## Sc3Au3C (space group Fd-3m, #227)
ML-DFT-r2SCAN results
orientation-averaged linear expansion coefficient α(300 K): 12 ×10⁻⁶ K⁻¹

## Y2AgZn16 (space group R3m, #160)
ML-r2SCAN, quasi-harmonic to first order results
r²SCAN orientation-averaged coefficient of linear thermal expansion at room temperature: 18 ×10⁻⁶ K⁻¹

## Hg6Ni2Si (space group Imm2, #44)
ML-r2SCAN, quasi-harmonic to first order results
r²SCAN orientation-averaged coefficient of linear thermal expansion at room temperature: 21 ×10⁻⁶ K⁻¹

## LuInO3 (space group P6_3cm, #185)
ML-r2SCAN, quasi-harmonic to first order results
r²SCAN orientation-averaged coefficient of linear thermal expansion at room temperature: 7 ×10⁻⁶ K⁻¹

## ZnSiN2 (space group Pna2_1, #33)
ML-DFT-r2SCAN results
orientation-averaged linear expansion coefficient α(300 K): 4 ×10⁻⁶ K⁻¹

## Nb5Si3 (space group Pc, #7)
ML-DFT-r2SCAN results
orientation-averaged linear expansion coefficient α(300 K): 6 ×10⁻⁶ K⁻¹

## CaGa4Si4O20 (space group Cmc2_1, #36)
ML-DFT-r2SCAN results
orientation-averaged linear expansion coefficient α(300 K): 2 ×10⁻⁶ K⁻¹

## Tl3BiSe3 (space group R3m, #160)
ML-r2SCAN+rVV10 results
orientation-averaged linear expansion coefficient α(300 K): 20 ×10⁻⁶ K⁻¹

## CaAl2O4 (space group Pnma, #62)
ML-r2SCAN, quasi-harmonic to first order results
r²SCAN orientation-averaged coefficient of linear thermal expansion at room temperature: 8 ×10⁻⁶ K⁻¹

## Ti2La (space group I41/amd)
ML-DFT-r2SCAN results
orientation-averaged linear expansion coefficient α(300 K): 9 ×10⁻⁶ K⁻¹

## Cs3Na3Bi2 (space group P-3m1, #164)
ML-r2SCAN+rVV10, quasi-harmonic to first order results
r²SCAN orientation-averaged coefficient of linear thermal expansion at room temperature: 35 ×10⁻⁶ K⁻¹

## TlInF3 (space group I4/mmm)
ML-r2SCAN, quasi-harmonic to first order results
r²SCAN orientation-averaged coefficient of linear thermal expansion at room temperature: 23 ×10⁻⁶ K⁻¹

## Na6Al3FeSe8 (space group Pnma, #62)
ML-r2SCAN+rVV10, quasi-harmonic to first order results
r²SCAN orientation-averaged coefficient of linear thermal expansion at room temperature: 22 ×10⁻⁶ K⁻¹

## Pd2Cs (space group Imm2, #44)
ML-r2SCAN, quasi-harmonic to first order results
r²SCAN orientation-averaged coefficient of linear thermal expansion at room temperature: 19 ×10⁻⁶ K⁻¹

## La3S4 (space group I-43d)
ML-r2SCAN+rVV10, quasi-harmonic to first order results
r²SCAN orientation-averaged coefficient of linear thermal expansion at room temperature: 16 ×10⁻⁶ K⁻¹

## Ba3Fe3CoGe2 (space group P2/m, #10)
ML-DFT-r2SCAN results
orientation-averaged linear expansion coefficient α(300 K): 15 ×10⁻⁶ K⁻¹

## TlRaS3 (space group I4/mcm, #140)
ML-r2SCAN, quasi-harmonic to first order results
r²SCAN orientation-averaged coefficient of linear thermal expansion at room temperature: 24 ×10⁻⁶ K⁻¹

## Nb6VZn (space group I4/mmm)
ML-r2SCAN, quasi-harmonic to first order results
r²SCAN orientation-averaged coefficient of linear thermal expansion at room temperature: 8 ×10⁻⁶ K⁻¹

## La3BeAlO7 (space group P6_3, #173)
ML-r2SCAN+U results
orientation-averaged linear expansion coefficient α(300 K): 9 ×10⁻⁶ K⁻¹

## W2Zn3Si (space group Fd-3m, #227)
ML-DFT-r2SCAN results
orientation-averaged linear expansion coefficient α(300 K): 9 ×10⁻⁶ K⁻¹

## BaMg2Si2O7 (space group Cmcm, #63)
ML-r2SCAN, quasi-harmonic to first order results
r²SCAN orientation-averaged coefficient of linear thermal expansion at room temperature: 6 ×10⁻⁶ K⁻¹

## SrSiF6 (space group R-3, #148)
ML-r2SCAN, quasi-harmonic to first order results
r²SCAN orientation-averaged coefficient of linear thermal expansion at room temperature: 25 ×10⁻⁶ K⁻¹

## MgBeSe2 (space group I-42d, #122)
ML-r2SCAN+rVV10, quasi-harmonic to first order results
r²SCAN orientation-averaged coefficient of linear thermal expansion at room temperature: 7 ×10⁻⁶ K⁻¹

## Ga8BiS7 (space group F-43m)
ML-DFT-r2SCAN results
orientation-averaged linear expansion coefficient α(300 K): 10 ×10⁻⁶ K⁻¹